VSeTe₃ homobilayer / ML-r²SCAN+rVV10 (remark: this method failed a lab check) / work of adhesion 0.330 J m-2
Ra₂MgB₆O₁₂ [#148], interstitial Fe atom / an ML model of the study of a defect (r²SCAN, against HSE06's band edges) (remark: further charges may be stable) / formation energy of the defect with the Fermi level at mid-gap, under growth conditions that favour it 3.09 eV
amorphous (SiO₂)₀.₇₆₉(Al₂O₃)₀.₁₈₃(GeO₂)₀.₀₄₇ / ML-r²SCAN+rVV10 (remark: a learned potential made the glass) / Young's modulus 75 GPa
Re₇NiO₁₅ (111) [#225], from the bulk band edges / ML-r2SCAN / ionization potential (IP) 5.44 eV
SnBeB₁₄ [#74] / ML-r2SCAN / average electron effective mass 0.49 m_e
Ba2As3Se [P4mm] / ML-r²SCAN+rVV10 / compression modulus 39.4 GPa
CsTi2VBr8 [P-1] / ML-HSE06 / estimated E_gap 1.96 eV
Ta2Co on SiGe(110) / ML-r2SCAN / specific interfacial energy 0.55 J m-2
amorphous (SiO₂)₀.₇₁(Y₂O₃)₀.₂₆₅(Al₂O₃)₀.₀₂₆ / an ML model of a learned potential / mass density ρm 3.55 g/cm3
BaPbTeIF [P4/nmm] / ML-r2SCAN / average electron effective mass 0.270 m_e
WS₂ monolayer in contact with TaC(100) / ML-r²SCAN+rVV10 with HSE06 band edges (remark: this method failed a lab check) / n-type Schottky barrier height 0.22 eV
Rb2Na2CeO4 [C2/m] / ML-r2SCAN / average linear thermal expansivity at T = 300 K 19.3 ×10⁻⁶ K⁻¹
Y₀.₅Si₀.₅O₁.₅N₀.₁₇ in contact with Si / ML-r²SCAN with hybrid band edges (remark: a learned potential made the glass; this method failed a lab check) / conduction-band offset ΔEc (insulator minus the semiconductor) 2.05 eV
CaAsSbTe₃ [#11] / ML-r²SCAN+rVV10 / hole effective mass 0.39 m_e
amorphous Sb₄₃Se₃₈S₁₉ (at.%) / ML-r²SCAN+rVV10 (remark: a learned potential made the glass) / Young's modulus 19.7 GPa
Ga4B6O15 [I-4] / ML-r²SCAN0 / ε∞ 2.75